ML estimates for materials that may not exist:

Calculations on Ag2CdGeS4 (Pna21) with ML-r2SCAN+rVV10 yield a bulk modulus of 59 GPa.

Calculations on an amorphous SiO2/HfO2 gate stack with 75% Zr–25% Nd oxide dipole layer with ML-r2SCAN (remark: a learned potential made the glass; this method failed a lab check; the HfO2 is largely crystalline) yield a ΔVth of -0.225 V.

Calculations on cubic ZrRh3(110)/trigonal La2O2Se(0001) with ML-r2SCAN+rVV10 with HSE06 band edges (remark: this method failed a lab check) yield a Schottky barrier to the conduction band of 1.40 eV.

Calculations on UHfNb2C4 (Ama2) with ML-PBEsol yield an estimated VBM–CBM gap of 0.00 eV.

Calculations on an isolated Ga solute atom in Ir (Fm-3m) with ML-r2SCAN yield a solution energy E_sol (elemental solute reference) of -0.46 eV.

With ML-r2SCAN+rVV10, we obtain for orthorhombic Ag3PS4(010) on trigonal AlPO4(0001) (remark: this method failed a lab check) a work of separation (WoS) of 0.78 J m⁻².

Calculations on the Ni(001)/Si-terminated A15-type Mo3Si(110) interface with ML-r2SCAN+rVV10 (remark: this method failed a lab check) yield an interfacial cleavage energy of 4.33 J m⁻².

With ML-r2SCAN, we obtain for U2Cr5B4Ru8 (P6/mmm) a shear elastic modulus of 120 GPa.